Learned estimates of DFT results

## NiHfON (001) in P2_1/m, monoclinic
ML-r²SCAN+U results
surface energy γ: 1.18 J m⁻²

## rock-salt MgO (100) with a hexagonal Hf (10-10) overlayer
ML-r²SCAN+rVV10 with HSE06 band edges results
remark: this method failed a lab check
Schottky barrier Φ_n: 2.04 eV

## Cd(OH)F in P-3m1, trigonal, La_Cd center
ML-r²SCAN with HSE06 band edges results
remark: further charges may be stable
E(+/0) - E_VBM: 3.70 eV

## Ca in Fd-3m, cubic, single magnesium impurity atom
ML-DFT-r2SCAN results
solution energy relative to the elemental solute: 0.24 eV

## Mo (110)/Y2Si2O7 (111)
ML-r²SCAN+rVV10 with HSE06 band edges results
Schottky barrier Φ_n: 2.01 eV

## ZrTa2GaC2 in P6_3/mmc, hexagonal
ML-DFT-r2SCAN results
modulus of elasticity in shear: 144 GPa

## ordered Mg0.625Zn0.375O in P4/mmm, tetragonal, V_O^{0} center, O-rich
ML-DFT-r2SCAN results
energy of formation: 5.23 eV

## ordered GaAs0.25P0.75 in P-43m, cubic, Si_Ga center
ML-DFT-HSE06 results
remark: further charges may be stable
E(0/-) - E_VBM: 2.05 eV

## RuGa–H-terminated diamond (111) interface
ML-DFT-r2SCAN results
areal energy density of the interface: 0.21 J m⁻²

## InSnF7 in P2_1/c, monoclinic
ML-DFT-r2SCAN results
bulk modulus B_0: 50.7 GPa

## Li2MgAl2S5 in C2/m, monoclinic, Fe_Al center
ML-DFT-HSE06 results
remark: further charges may be stable
E(0/-) - E_VBM: 1.46 eV

## ScSbO4 in I-4, tetragonal
ML-DFT-r2SCAN results
CBM effective mass: 0.69 m₀

## TaIrPd in Cmcm, orthorhombic
ML-DFT-r2SCAN results
bulk modulus B_0: 261 GPa

## Yb3Ge5–InP (001) interface
ML-DFT-r2SCAN results
areal energy density of the interface: 0.16 J m⁻²

## 1L-Bi2Te3 on an In (001) electrode
ML-r²SCAN+rVV10 with HSE06 band edges results
remark: this method failed a lab check
Schottky barrier Φ_n: -0.75 eV

## PbHf7O15 in P-62m, hexagonal
ML-r²SCAN0 results
formation energy: -3.60 eV atom⁻¹

## CoAuCu4 in C222, orthorhombic
ML-DFT-r2SCAN results
free-carrier plasma frequency: 4.80 eV

## BaCaBi2 in P4/mmm
ML-DFT-r2SCAN results
ε_elec from r2SCAN: 13.1

## P63/mmc Ti2AlC(0001) on Pmc21 ScAlN2(110) [wurtzite (10-10)]
ML-r²SCAN+rVV10 results
remark: this method failed a lab check
work of separation (WoS): 3.06 J m⁻²

## RbScTeS in R-3m, rhombohedral
ML-r²SCAN+rVV10 results
predicted bandgap energy: 0.93 eV

## FeIrCuGe2 in P3m1, (01-12) surface
ML-DFT-r2SCAN results
surface energy γ: 1.19 J m⁻²

## AlP1−xSbx (x = 0.5)–MgS1−xSex (x = 0.5) heterointerface grown on In0.875Al0.125As(001)
ML-HSE06+SOC results
remark: this method failed a lab check
ΔE_c (MgS0.5Se0.5 relative to AlP0.5Sb0.5): 0.34 eV

## Ba4La2Al2ZnN3 in Pmm2, (011) surface
ML-DFT-r2SCAN results
E_vac − E_F: 2.18 eV

## amorphous P47N53 (mass density 2.151 g cm⁻³)
ML-r²SCAN+rVV10 results
remark: a learned potential made the glass
Young modulus: 122 GPa